Learned estimates of DFT results for real and hypothetical materials (not calculations).

Crystal	Functional	Remark	Unrelaxed W_sep [J m⁻²]
Lu3Ni on amorphous HfO2	ML-DFT-r2SCAN	a learned potential made the glass	3.96
a-HfO₂/crystalline Nb₃NiN₄ interface, with 2 interfacial O atoms per nm²	ML-DFT-r2SCAN	a learned potential made the glass	3.62
a-SiO₂/Pt₃Rh interface	ML-DFT-r2SCAN	a learned potential made the glass	0.46
GaRu on amorphous SiO2	ML-DFT-r2SCAN	a learned potential made the glass	0.17
a-ZrO₂/SnIn interface	ML-DFT-r2SCAN	a learned potential made the glass	0.44
crystalline Ir3Al on amorphous HfO2 with 2 O/nm² between them	ML-DFT-r2SCAN	a learned potential made the glass	2.52
a-Al₂O₃/WSi₃ interface	ML-DFT-r2SCAN	a learned potential made the glass	1.31
a-ZrO₂/largely disordered TaTl interface	ML-DFT-r2SCAN	a learned potential made the glass	1.43
a-HfSiO₄/RuZr interface, with 4.5 interfacial O atoms per nm²	ML-DFT-r2SCAN	a learned potential made the glass	2.42
a-HfO₂/crystalline W₃AlN₄ interface, with 4.5 interfacial O atoms per nm²	ML-DFT-r2SCAN	a learned potential made the glass	4.77
crystalline HfTiC2 on amorphous ZrO2	ML-DFT-r2SCAN	a learned potential made the glass	2.05
a-Al₂O₃/titanium trialuminide interface, with 4.5 interfacial O atoms per nm²	ML-DFT-r2SCAN	a learned potential made the glass	2.18
a-Al₂O₃/Ca₃Al interface	ML-DFT-r2SCAN	a learned potential made the glass	2.76
a-HfSiO₄/crystalline Hf₃WC₄ interface	ML-DFT-r2SCAN	a learned potential made the glass	1.33
a-Al₂O₃/Cd₃Bi interface, with 4.5 interfacial O atoms per nm²	ML-DFT-r2SCAN	a learned potential made the glass	2.33
crystalline W3Zn on amorphous ZrO2	ML-DFT-r2SCAN	a learned potential made the glass	2.97
a-HfO₂/crystalline CrTa interface, with 4.5 interfacial O atoms per nm²	ML-DFT-r2SCAN	a learned potential made the glass	3.10
HfCa on amorphous ZrO2	ML-DFT-r2SCAN	a learned potential made the glass	3.48
a-Al₂O₃/Sr₃Hf interface	ML-DFT-r2SCAN	a learned potential made the glass	2.68
crystalline Ta3ZrN4 on amorphous ZrO2 with 7 O/nm² between them	ML-DFT-r2SCAN	a learned potential made the glass	4.57
Au3Ni on amorphous HfSiO4	ML-DFT-r2SCAN	a learned potential made the glass	0.38
crystalline OsWC2 on amorphous Al2O3	ML-DFT-r2SCAN	a learned potential made the glass	1.13
a-HfO₂/crystalline Zr₃ScN₄ interface	ML-DFT-r2SCAN	a learned potential made the glass	2.16
a-HfO₂/Rh₃Ta interface	ML-DFT-r2SCAN	a learned potential made the glass	2.14
Ta3Sc on amorphous Al2O3	ML-DFT-r2SCAN	a learned potential made the glass	3.73
a-Al₂O₃/HfLa interface, with 4.5 interfacial O atoms per nm²	ML-DFT-r2SCAN	a learned potential made the glass	2.93
crystalline Mo3TiN4 on amorphous SiO2	ML-DFT-r2SCAN	a learned potential made the glass	0.82
a-HfO₂/Co₃Mn interface	ML-DFT-r2SCAN	a learned potential made the glass	2.17
a-ZrO₂/YTi interface	ML-DFT-r2SCAN	a learned potential made the glass	4.51
a-Al₂O₃/crystalline NbIrN₂ interface	ML-DFT-r2SCAN	a learned potential made the glass	1.48
a-HfO₂/crystalline MoAlC₂ interface, with 7 interfacial O atoms per nm²	ML-DFT-r2SCAN	a learned potential made the glass	3.16
a-Al₂O₃/Ti₃Ba interface	ML-DFT-r2SCAN	a learned potential made the glass	2.24